Sc2Ru4V (P-1, no. 2) / ML-DFT-r2SCAN / plasma frequency: 3.14 eV